At the ML-r²SCAN with hybrid band edges level, the a-Nb2Zr2O9/InGaAs2 heterojunction (remark: a learned potential made the glass; this method failed a lab check) shows a conduction band discontinuity (Nb2Zr2O9 minus InGaAs2) of 1.7 eV.